Surrogate-model predictions

compound; method; remark; work of separation [J/m²]
Ce(001) on top of SrO(001); ML-r²SCAN+rVV10; this method failed a lab check: a work of adhesion's change between two substrates; 1.1
P-62m Pt2Ge(10-10) on P63/mmc Cd(0001); ML-r²SCAN+rVV10; -; 2.11
film of fcc Ni(111) on cubic Ti2C(110); ML-r²SCAN+rVV10; -; 3.68
film of orthorhombic Pt3Ge2(100) on orthorhombic CuTe(001); ML-r²SCAN+rVV10; -; 1.22
Fm-3m Pb(100) on I-42d CuBSe2(101); ML-r²SCAN+rVV10; this method failed a lab check: work of separation; 0.77
film of cubic ZrRu(100) on hexagonal SrPd5(10-10); ML-r²SCAN+rVV10; -; 4.68
film of CsCl-type LiTl(100) on orthorhombic AlInN2(010) [wurtzite (10-10)]; ML-r²SCAN+rVV10; this method failed a lab check: work of separation; 1.93
film of hexagonal Sc5Ge3(0001) on MAX-phase Ti2GaN(0001); ML-r²SCAN+rVV10; -; 3.6
film of orthorhombic Sr2In2O5(100) on cubic BaSnO3(110); ML-r²SCAN+rVV10; -; 2.08
P42/mnm V8N(100) on R-3m CuInO2(11-20); ML-r²SCAN+rVV10; this method failed a lab check: work of separation; 3.71
film of hexagonal Pd2Ge(10-10) on hexagonal Co(10-10); ML-r²SCAN+rVV10; -; 3.28
film of orthorhombic Sr2PdO3(001) on hexagonal SrIn2P2(0001); ML-r²SCAN+rVV10; -; 0.94
film of Pu2C3-type Y2C3(100) on C49 ZrSi2(010); ML-r²SCAN+rVV10; -; 2.64
Fm-3m LaBi(100) on P63mc ZnO(10-10); ML-r²SCAN+rVV10; this method failed a lab check: work of separation; 1.2
Fm-3m Rh2P(100) on P63/mmc NbSe2(0001); ML-r²SCAN+rVV10; -; 2.16
Sr(001) on top of Pb-terminated PbTiO3(100); ML-r²SCAN+rVV10; this method failed a lab check: a work of adhesion's change between two substrates; 0.97
film of cubic SrSe(100) on orthorhombic In4Te3(010); ML-r²SCAN+rVV10; -; 0.28
film of cubic ScPt(111) on orthorhombic CsO(011); ML-r²SCAN+rVV10; this method failed a lab check: work of separation; 0.61
C2/c VS4(11-1) on Pnma PbBr2(001); ML-r²SCAN+rVV10; -; 0.27
film of L12 VRh3(100) on β-NaN3(01-12); ML-r²SCAN+rVV10; this method failed a lab check: work of separation; 0.89
film of orthorhombic OsP2(010) on trigonal La2O3(0001); ML-r²SCAN+rVV10; -; 1.11
Al3Sc(111) on ZrO2(110) (polar orthorhombic hafnia structure); ML-r²SCAN+rVV10; this method failed a lab check: a work of adhesion's change between two substrates; 1.54
film of pyrite-type PdAs2(111) on hexagonal Ti(0001); ML-r²SCAN+rVV10; -; 3.87
Cr(110) on top of TaSi2(11−21); ML-r²SCAN+rVV10; this method has passed no lab check, and failed one on pairs that react; 4.24